None of the values below was calculated or measured; each is a machine-learned estimate of what the named method would yield. Some random noise has been added.

For the complex formed by an aluminum atom occupying a germanium lattice site and an yttrium atom occupying a silicon lattice site in zinc-blende SiGe (ordered alloy phase), the pairing energy for neutral defects (energy cost of separating the pair) expected from ML-estimated HSE06 is 1.1 eV.
[ML-estimated r2SCAN] The interfacial segregation energy (energy at the preferred interface site, taking the semiconductor interior as zero) for the lithium interstitial at the boundary between Si(001) and a film of a-Sc₀.₉Hf₀.₁O₁.₅₅ (remark: an idealized interface; a learned potential made the glass) is -2.2 eV.
Within ML-estimated r2SCAN, the solute segregation energy (energy with the dopant at its preferred interface site less that with it in the semiconductor) for one ruthenium atom in an interstitial position at the buried interface of Ir₂Si (Co2Si type)-covered SiGe(001) (remark: an idealized interface) comes to -2.29 eV.
Here the work of separation for Ta(110) on ZrO₂(101) (tetragonal zirconia type) with carbon at 7.3 atoms per nm² between them (remark: this method failed a lab check: a work of adhesion's change between two substrates) is given by ML-estimated r2SCAN+rVV10 as 0.69 J m⁻².
For Sb on Ge's site next to interstitial Ni in diamond-cubic Ge (Fd-3m), the ML-estimated HSE06 complex binding energy (energy cost of separating the pair) for neutral defects is 0.28 eV.
Using ML-estimated r2SCAN+rVV10, we find that the relaxed work of separation for Y(0001) on HfO₂(210) (polar orthorhombic hafnia type) with manganese at a coverage of 1.10 ML where the two meet (remark: this method failed a lab check: a work of adhesion's change between two substrates) is 2.26 J m⁻².
ML-estimated r2SCAN+rVV10 puts the relaxed separation work for the Al(001)/Mg-ended cubic perovskite-type KMgF₃(001) stack with carbon at 7.6 atoms per nm² between the layers (remark: this method failed a lab check: a work of adhesion's change between two substrates) at about 0.86 J m⁻².
Result for the interface between Ta(110) and BaO-ended cubic perovskite-type BaTiO₃(001) containing an amount of fluorine equivalent to 1/2 ML (remark: not checked against measurements), ML-estimated r2SCAN level, relaxed work of separation (impurity left on the energetically preferred surface): 0.6 J m⁻².
Note that the ML-estimated HSE06 binding energy (neutral defects, positive = bound) for the Cl interstitial neighboring the Zr interstitial in wurtzite aluminium nitride is 4.86 eV.
ML-estimated HSE06 binding energy of the complex (positive if bound) for neutral defects for an oxygen monovacancy adjacent to platinum in an interstitial position in quartz (SiO2) (P3_221, #154): 4.73 eV.
In the case of the Mn_Si–As_Si pair in zircon (ZrSiO4), the association energy (neutral pair from neutral constituents, isolated defects minus complex) from ML-estimated HSE06 is 4.5 eV.
Here the interface segregation energy for Be₅Au (relaxed from COD 1510596) on Si(110) with an interstitial platinum atom at the interface (remark: an idealized interface) is given by ML-estimated r2SCAN as about -2.10 eV.
The ML-estimated r2SCAN number for the work of separation (relaxed, with the impurity staying on whichever surface gives the lower energy) of NiAl(110) bonded to fluorite-type CoSi₂(111) with fluorine at an areal density of 13.3 nm^-2 in between (remark: not checked against measurements) is 0.29 J m⁻².
The short answer is that the ML-estimated HSE06 trapping energy (energy released when the neutral cluster binds one more neutral interstitial) for sodium at an interstitial site added to the vacancy-dopant cluster BeV in diamond-cubic Ge (Fd-3m) is 2.2 eV.
The ML-estimated HSE06 data give the pairing energy (neutral defects, positive if bound) for a nearest-neighbor Hfᵢ–Pd_Si pair in silicon as 2.34 eV.
Using ML-estimated HSE06, we find that the total association energy (energy released when the vacancy and all dopants come together, all species neutral) for a single BePV defect in α-Ge is about 1.67 eV.
For the defect in diamond cubic Si (Fd-3m) made by adding the tungsten interstitial to a vacant site bordered by two C in substitutional positions, ML-estimated HSE06 gives the trap binding energy (last interstitial only, all species neutral, positive if trapped) as 4.10 eV.
For the work of adhesion (energy per area to part the interface into relaxed surfaces, leaving the impurity where the energy is lower) of Pd(111) on HfO₂(210) (polar orthorhombic hafnia type) with a sheet density of 7.9e14 nitrogen atoms per cm² between them (remark: not checked against measurements), ML-estimated r2SCAN yields 0.1 J m⁻².
